# Values estimated by a neural network for materials that may not exist

LiSrAlN₂ [P2/m] by ML-HSEsol → predicted energy band gap 3.25 eV
NaBi₃Se₅ [C2/m] by ML-G0W0 with spin-orbit coupling → predicted energy band gap 0.89 eV
Rb₂VCl₅ [Fmm2] by ML-HSE06 → predicted energy band gap 3.06 eV
RbBiCuCl6 [C2] by ML-HSE06 → predicted energy band gap 2.71 eV
Ba₉Sb₂Te₆ [P3̄1m] by ML-HSE06 → predicted energy band gap 1.30 eV
Y₂GeB₂S₆ [R32] by ML-HSE06 → predicted energy band gap 2.54 eV
Cs₂Al₃TlFe₃F₁₈ [Fmmm] by ML-HSE06 → predicted energy band gap 3.38 eV
MnP3O9 [Cc] by ML-HSE06 → predicted energy band gap 3.27 eV
Sr₂Si₃Te₄S₄ [P2₁/c] by ML-HSE06 → predicted energy band gap 2.25 eV
RuTe₈Cl₂ [C2/c] by ML-HSE06 → predicted energy band gap 1.01 eV
CsRbGeOS₂ [C2/m] by ML-HSE06 → predicted energy band gap 4.12 eV
Nb3PbC2S2 [R-3m] by ML-HSE06 → predicted energy band gap 0.00 eV
copper antimony diselenide (CuSbSe₂) [P3m1] by ML-HSE06 → predicted energy band gap 0.98 eV
C₈H₆CaO₅ [P2₁/c] by ML-HSE06 → predicted energy band gap 4.65 eV
H₈Os₉C₄O₁₅F₆ [P1] by an ML model of an optimally tuned hybrid → predicted energy band gap 2.18 eV
K₂GaAlTe₄ [I4̄2m] by ML-HSE06 → predicted energy band gap 1.81 eV
SnSb2AsO9 [P21/c] by ML-HSE06 → predicted energy band gap 0.09 eV
NaTmTe₂ [R3̄m] by ML-GW (G0W0 from r²SCAN) (remark: 4f levels left out) → predicted energy band gap 2.49 eV
Ra₂IrO₅ [R3] by ML-HSE06 → predicted energy band gap 1.94 eV
NiIrAu [P4/nmm] by ML-HSE06 → predicted energy band gap 0.00 eV
SrBi₂W₂O₁₀ [P1̄] by ML-G0W0 with spin-orbit coupling → predicted energy band gap 4.22 eV
Ag2BeSnS4 [P-1] by ML-HSE06 → predicted energy band gap 1.97 eV
Cd4Ta2O9 [P-3c1] by ML-GW (G0W0 from r²SCAN) → predicted energy band gap 4.15 eV
La6Sn2SbTe3 [C2/m] by ML-HSE06 → predicted energy band gap 0.00 eV
RbPu(SO₄)₂ [P2/c] by ML-HSE06 → predicted energy band gap 3.72 eV
Mg₁₇Cd₉SnO₂₇ [P3m1] by ML-PBE0 → predicted energy band gap 1.81 eV
NaK₅Cl₆ [C2/m] by ML-HSE06 → predicted energy band gap 6.60 eV
CdBr2Cl3 [P1] by ML-HSE06 → predicted energy band gap 2.67 eV
Tl₆PbBr₈ [P6₃/mmc] by ML-HSE06 → predicted energy band gap 3.24 eV
Ba₅V₃O₁₃ [P6₃/m] by ML-HSE06 → predicted energy band gap 3.03 eV
FrBa₄Mg₄ReN₈ [R3̄m] by ML-HSE06 → predicted energy band gap 1.91 eV
Au₄In₃Ge [Immm] by ML-HSE06 → predicted energy band gap 0.00 eV